Machine-learning estimates, not calculations

[ML-estimated r²SCAN+rVV10] NbB(010)/Pm(0001) junction: work of separation = 3.24 J/m²
[ML-estimated r²SCAN+rVV10] Nb4N5(100)/TbZn(100) junction: work of separation = 3.37 J/m²
[ML-estimated r²SCAN+rVV10] YAlO3(100)/ScAlO3(001) junction: work of separation = 3.49 J/m²
[ML-estimated r²SCAN+rVV10] Pm-3m CoAl(110) on Cmcm CrB(021): work of separation = 4.94 J/m²
[ML-estimated r²SCAN+rVV10] MnGa(001)/CoF2(101) junction (remark: this method failed a lab check: work of separation): work of separation = 1.91 J/m²
[ML-estimated r²SCAN+rVV10] MnPt(110)/KLaTe2(01-12) junction (remark: this method failed a lab check: work of separation): work of separation = 1.28 J/m²
[ML-estimated r²SCAN+rVV10] MnAl(201)/monoclinic MoO2(010) junction: work of separation = 2.48 J/m²
[ML-estimated r²SCAN+rVV10] Y3Ge4(001)/Pd7Se4(100) junction: work of separation = 2.96 J/m²
[ML-estimated r²SCAN+rVV10] BaZnO2(10-10)/ZnSnAs2(101) junction: work of separation = 0.91 J/m²
[ML-estimated r²SCAN+rVV10] Cu3Au(111) on Pd-ended PdCoO2(0001) (delafossite structure) (remark: this method has passed no lab check, and failed one on pairs that react): work of separation = 3.87 J/m²
[ML-estimated r²SCAN+rVV10] P6/mmm ThIr5(10-10) on Pm-3m NbRh3(100): work of separation = 5.11 J/m²
[ML-estimated r²SCAN+rVV10] Mg3Nb6O11(11-20)/SrO(100) junction: work of separation = 1.24 J/m²
[ML-estimated r²SCAN+rVV10] NbAs(001)/SiO2(100) (I-42d) junction (remark: this method failed a lab check: work of separation): work of separation = 2.99 J/m²
[ML-estimated r²SCAN+rVV10] Al(111)/Fe4N(111) junction: work of separation = 4.23 J/m²
[ML-estimated r²SCAN+rVV10] TiN(001)/antifluorite-structured Na2O(111) interface (remark: this method failed a lab check: a work of adhesion's change between two substrates): work of separation = 0.42 J/m²
[ML-estimated r²SCAN+rVV10] LaCuO3(01-12)/ZnO(10-10) junction (remark: this method failed a lab check: work of separation): work of separation = 1.38 J/m²
[ML-estimated r²SCAN+rVV10] YZn(110)/BaNb2O6(010) junction (remark: this method failed a lab check: work of separation): work of separation = 1.55 J/m²
[ML-estimated r²SCAN+rVV10] Sn(110)/Ta2GaC(0001) junction: work of separation = 3.23 J/m²
[ML-estimated r²SCAN+rVV10] ZnSe(110)/P2O5(100) junction: work of separation = 0.2 J/m²
[ML-estimated r²SCAN+rVV10] tetragonal ZrO2(101)/CdP2(100) junction: work of separation = 0.59 J/m²
[ML-estimated r²SCAN+rVV10] LaSn3(100)/Al(110) junction: work of separation = 1.44 J/m²
[ML-estimated r²SCAN+rVV10] P6322 Ni3N(0001) on Pm-3m ScPt3(110): work of separation = 4.15 J/m²
[ML-estimated r²SCAN+rVV10] La(001)/FeB-structured HfSi(210) interface (remark: this method has passed no lab check, and failed one on pairs that react): work of separation = 2.4 J/m²
[ML-estimated r²SCAN+rVV10] hexagonal NbN(10-11)/TaO2(100) junction: work of separation = 2.58 J/m²